Machine-learning estimates for possibly hypothetical materials (not first-principles results)

According to ML-r²SCAN+rVV10 with HSE06 band edges, the Se(Te) defect in ZnTe (zinc telluride) (under the most favorable growth conditions for the defect) (remark: further charges may be stable) has a formation energy with the Fermi level at midgap of 0.12 eV.
At the ML model of the study of a defect (r²SCAN, against HSE06's band edges) level, the B(i) defect in AgPS in Pnma (remark: further charges may be stable) shows a formation energy of the defect with the Fermi level at mid-gap, under growth conditions that favour it of 2.82 eV.
According to ML-r²SCAN with HSE06 band edges, interstitial Be in Li2BeF4 in Fd-3m (in the growth that favours it most) (remark: further charges may be stable) has a formation energy with the Fermi level at midgap of 1.12 eV.
At the ML model of the study of a defect (r²SCAN, against HSE06's band edges) level, the Cu(i) defect in Pb2Na2Ge2O7 in P-3 (remark: further charges may be stable) shows a formation energy of the defect with the Fermi level at mid-gap, under growth conditions that favour it of 1.26 eV.
At the ML-r²SCAN+rVV10 with HSE06 band edges level, Cr on Hf's site in Hf2TiS6 in C2/m (in the growth that favours it most) (remark: further charges may be stable) shows a formation energy with the Fermi level at midgap of 0.48 eV.
According to an ML model of the study of a defect (r²SCAN+rVV10, against HSE06's band edges, with one trapped carrier's self-interaction removed), Mo on V's site in V2O5 in P21/m (remark: further charges may be stable) has a formation energy of the defect with the Fermi level at mid-gap, under growth conditions that favour it of -1.09 eV.
At the ML model of the study of a defect (r²SCAN+rVV10, against HSE06's band edges) level, interstitial S in Cs2LuYSi2S8 in P1 (remark: further charges may be stable) shows a formation energy of the defect with the Fermi level at mid-gap, under growth conditions that favour it of 0.86 eV.
According to ML-r²SCAN with HSE06 band edges, I on O's site in RbLiMoO4 in Cc (in the growth that favours it most) (remark: further charges may be stable) has a formation energy with the Fermi level at midgap of 1.71 eV.
According to ML-r²SCAN with HSE06 band edges, B on Si's site in BaSi6ON8 in Imm2 (in the growth that favours it most) (remark: further charges may be stable) has a formation energy with the Fermi level at midgap of 1.17 eV.
At the ML model of the study of a defect (r²SCAN, against HSE06's band edges, with one trapped carrier's self-interaction removed) level, interstitial Na in Mg2SiO4 in Pnma (remark: further charges may be stable) shows a formation energy of the defect with the Fermi level at mid-gap, under growth conditions that favour it of 1.09 eV.
At the ML-r²SCAN with HSE06 band edges level, the N(i) defect in Mg(NO3)2 (magnesium dinitrate) in Pca21 (under the most favorable growth conditions for the defect) (remark: further charges may be stable) shows a formation energy with the Fermi level at midgap of 4.04 eV.
According to ML-r²SCAN with HSE06 band edges, the N(C) defect in CuNi(CN)4 (copper(II) tetracyanonickelate) in P-4m2 (under the most favorable growth conditions for the defect) (remark: further charges may be stable) has a formation energy with the Fermi level at midgap of 1.50 eV.
At the ML model of the study of a defect (r²SCAN, against HSE06's band edges) level, the Al(Se) defect in Si6Ag2HgSe7S3 in P-1 (remark: further charges may be stable) shows a formation energy of the defect with the Fermi level at mid-gap, under growth conditions that favour it of 3.50 eV.
According to ML-r²SCAN+rVV10 with HSE06 band edges, the Mg(Al) defect in BiAl2Sb in I-42d (under the most favorable growth conditions for the defect) (remark: further charges may be stable) has a formation energy with the Fermi level at midgap of 0.33 eV.
At the ML model of the study of a defect (r²SCAN+rVV10, against HSE06's band edges, with one trapped carrier's self-interaction removed) level, Al on Mg's site in Mg3CrN4 in I-42m (remark: further charges may be stable) shows a formation energy of the defect with the Fermi level at mid-gap, under growth conditions that favour it of -0.37 eV.
According to ML-r²SCAN+rVV10 with HSE06 band edges, the Sc(Se) defect in AlSiSe3 in P-31m (under the most favorable growth conditions for the defect) (remark: further charges may be stable) has a formation energy with the Fermi level at midgap of 3.44 eV.
At the ML-r²SCAN with HSE06 band edges level, interstitial H in Zn2SeS in P3m1 (in the growth that favours it most) (remark: further charges may be stable) shows a formation energy with the Fermi level at midgap of 2.06 eV.
At the ML-r²SCAN with HSE06 band edges level, the V(Si) defect in Rh2BaSi4S6 in Pbca (under the most favorable growth conditions for the defect) (remark: further charges may be stable) shows a formation energy with the Fermi level at midgap of 2.34 eV.
According to ML-r²SCAN with HSE06 band edges, O vacancy in BaSiO3 in P-1 (in the growth that favours it most) (remark: further charges may be stable) has a formation energy with the Fermi level at midgap of 0.87 eV.
According to ML-r²SCAN with HSE06 band edges, N on P's site in Na3BP2 in P21/c (in the growth that favours it most) (remark: further charges may be stable) has a formation energy with the Fermi level at midgap of 1.13 eV.
According to ML-r²SCAN with HSE06 band edges, the Zr(Lu) defect in Lu6Ge4O17 in P2/c (under the most favorable growth conditions for the defect) (remark: further charges may be stable) has a formation energy with the Fermi level at midgap of -0.30 eV.
At the ML-r²SCAN with HSE06 band edges level, the S(i) defect in ScHoS3 in Pnma (under the most favorable growth conditions for the defect) (remark: further charges may be stable) shows a formation energy with the Fermi level at midgap of 1.39 eV.
According to ML-r²SCAN with HSE06 band edges, Cs on Ca's site in Ba2Ca(BO3)2 in C2/m (in the growth that favours it most) (remark: further charges may be stable) has a formation energy with the Fermi level at midgap of 1.22 eV.
According to an ML model of the study of a defect (r²SCAN+rVV10, against HSE06's band edges), interstitial H in Dy2Se2S in Immm (remark: further charges may be stable) has a formation energy of the defect with the Fermi level at mid-gap, under growth conditions that favour it of 1.20 eV.